Estimates from a network trained on simulations for materials that may not exist (not simulated directly).

| Compound | Space group | Method | Interband ε2 (2 eV) |
|---|---|---|---|
| Ca8NiCu2 | C2/m | ML-r2SCAN+rVV10 | 6.8 |
| Cd4Cs3F12 | C2/m | ML-r2SCAN meta-GGA | 0.223 |
| BiGa2Pd6Mg3 | I4/mmm | ML-r2SCAN meta-GGA | 9.6 |
| Ba3PtIn | C2/m | ML-r2SCAN meta-GGA | 10.4 |
| Be2CoMn | Fm-3m | ML-r2SCAN meta-GGA | 18.9 |
| CuPtSc2 | Fm-3m | ML-r2SCAN meta-GGA | 5.74 |
| Ti3TeC3 | Pmmm | ML-r2SCAN meta-GGA | 14.1 |
| SnAu3Sb2 | I4/mmm | ML-r2SCAN meta-GGA | 20.5 |
| YbRh6As4 | P-6m2 | ML-r2SCAN meta-GGA | 21.0 |
| Mn3Sc2Si5 | Ibam | ML-r2SCAN meta-GGA | 19.8 |
| LaMn7 | Im-3m | ML-r2SCAN meta-GGA | 12.9 |
| AuPdYSi2 | I-4m2 | ML-r2SCAN meta-GGA | 12.6 |
| GaInAg2Sc4 | R-3m | ML-r2SCAN meta-GGA | 14.9 |
| Ni2FeV2Al2Mn | F-43m | ML-r2SCAN meta-GGA | 25.3 |
| CoTiGe | P-62m | ML-r2SCAN meta-GGA | 27.1 |
| Pt3Ga2In2Ba | R-3m | ML-r2SCAN meta-GGA | 12.9 |
| Sc2IrPdIn4 | Amm2 | ML-r2SCAN meta-GGA | 18.2 |
| Zn5In7Ba | Imm2 | ML-r2SCAN meta-GGA | 23.2 |
| AlZn11Lu | C2/m | ML-r2SCAN meta-GGA | 44.2 |
| WCa2Te | R-3m | ML-r2SCAN+rVV10 | 8.3 |
| BaBi2Ga2Ge2 | Immm | ML-r2SCAN meta-GGA | 25.6 |
| AuRh2CoSc6 | R3 | ML-r2SCAN meta-GGA | 16.7 |
| InZn2Ba2 | Cmmm | ML-r2SCAN meta-GGA | 10.9 |
| Sn7Ni4Ti7Y6 | Cmmm | ML-r2SCAN meta-GGA | 19.1 |